Machine-learning estimates for real and hypothetical materials (not first-principles results).

When indium(101)/C40-type niobium disilicide (11−21) is calculated with ML-r2SCAN+rVV10 (remark: this method failed a lab check), the ideal work of separation is 1.75 J m⁻².

We ran ML-r2SCAN on glassy copper-oxygen (29 at.% Cu and 71 at.% O) (remark: a learned potential made the glass) and found that its dens. is 4.71 g cm⁻³.

We ran an ML model of the study of adsorption in HSE06 (starting from r2SCAN's structures) on a tetragonal Al₂SiS(110) slab (I-42d) and found that its H adsorption energy (HSE06) is -0.16 eV.

When chromium(110)/trigonal boria-type boron oxide (01−11) is calculated with ML-r2SCAN+rVV10 (remark: this method failed a lab check), the ideal work of separation is 0.79 J m⁻².

When glassy C:H (88 at.% C and 12 at.% H, density 2.259 g/cm³) is calculated with ML-r2SCAN+rVV10 (remark: a learned potential made the glass), the Young's modulus E is 276 GPa.

We ran ML-r2SCAN on tetragonal SrCaGa (I4mm) and found that its ΔHf is -0.30 eV/atom.

We ran ML-r2SCAN on Y5Mg4Ru (P4/mmm) and found that its ΔHf is -0.17 eV/atom.

When orthorhombic W₃Mn₂B₄ (Pmm2) is calculated with ML-r2SCAN, the bare plasma frequency ωpl is 3.91 eV.

When the (01-12) surface of ScAl(GaO3)2 (R-3) (from the bulk band edges) is calculated with ML-r2SCAN, the ionisation energy is 6.89 eV.

We ran ML-r2SCAN and HSE06 on tetragonal BaNd₂NiO₅ (P4/mbm) and found that its ε∞ is 4.39.

When lead(001)/titanium dioxide (101) (anatase type) is calculated with ML-r2SCAN+rVV10 with HSE06 band edges, the Ec − EF at the interface is 0.18 eV.

When the (11-2) surface of WMgC (P21/c) is calculated with an ML model of the study of adsorption in HSE06 (starting from r2SCAN's structures), the O adsorption energy (HSE06) is -1.99 eV.

When LaCuS₂(001) [P2₁/c] covered by tetragonal Zr₅Te₄(110) is calculated with ML-r2SCAN+rVV10 (remark: this method failed a lab check), the ideal work of separation is 0.84 J m⁻².

When rhombohedral NaLi₃Si₇Ge₉ (R3) is calculated with ML-HSE06, the predicted band-gap energy is 0.98 eV.

When tetragonal ordered La₄Ga₀.₅In₂.₅ (I-4) is calculated with ML-r2SCAN, the modulus of rigidity (G) is 18.4 GPa.

We ran ML-r2SCAN on the dilute limit of Ir doping in fcc Ag and found that its enthalpy of dissolution of the solute from its elemental form is 1.64 eV.

We ran ML-GW (G₀W₀@r2SCAN) on orthorhombic HfSn₃O₈ (Pmmm) and found that its predicted band-gap energy is 3.89 eV.

We ran ML-r2SCAN on triclinic Al₄Zn₁₆GaSb (P1) and found that its ρ(300 K) is 17.6 μΩ·cm.

When rhombohedral Y₂Zn₉InAu₄ (R-3m) is calculated with ML-r2SCAN, the ΔHf is -0.39 eV/atom.

When amorphous La77Ca23 oxynitride with 12% N is calculated with ML-r2SCAN with HSE06's shift (remark: a learned potential made the glass; this method failed a lab check), the predicted Tauc band gap is 3.12 eV.

We ran ML-r2SCAN+rVV10 on bilayer YTe3 (remark: this method failed a lab check) and found that its W_sep is 0.380 J m⁻².

When a rhombohedral Bi₃Te₂S₂(10-17) slab (R-3m) is calculated with ML-RPBE, the ΔE_H (RPBE) is 0.13 eV.

When amorphous Al91La6Zr3 oxide is calculated with ML-r2SCAN+rVV10 (remark: a learned potential made the glass), the Young's modulus E is 147 GPa.

When CuZn(110) on BeAl2O4(100) (olivine structure) is calculated with ML-r2SCAN+rVV10 with HSE06 band edges, the Ec − EF at the interface is 4.90 eV.